Predictions of a model fitted to DFT for materials that may not exist (not calculations)

Q: What does ML-r²SCAN give for the Zn3(TaO4)2 (011) surface (space group P21/c)?
A: The surface energy is 0.9 J/m2.

Q: What does ML-r²SCAN give for the Ni4PdNb (112) surface (space group Pmm2)?
A: The surface energy is 2.2 J/m2.

Q: What does ML-r²SCAN give for the Cu2Zn (101) surface (space group Pnma)?
A: The surface energy is 1.4 J/m2.

Q: What does ML-r²SCAN give for the MgAg3ZnAl (021) surface (space group Cmcm)?
A: The surface energy is 1.0 J/m2.